ML-DFT (r2SCAN) gives tetragonal Fe2Ga3Mn4 (I4/mmm, no. 139) a worst-axis ρ0λ of 30.3 ×10⁻¹⁶ Ω m².
ML-DFT (r2SCAN) predicts that Sn2TbGe2 (P4/mbm) has a worst-axis ρ0λ of 21.5 ×10⁻¹⁶ Ω m².
ML-DFT (r2SCAN) predicts that monoclinic AsPd3Rh (C2/m, no. 12) has a worst-axis ρ0λ of 19.1 ×10⁻¹⁶ Ω m².
ML-DFT (r2SCAN) gives Zr4Ni4P2PtRh (P4/mcc) a worst-axis ρ0λ of 43.8 ×10⁻¹⁶ Ω m².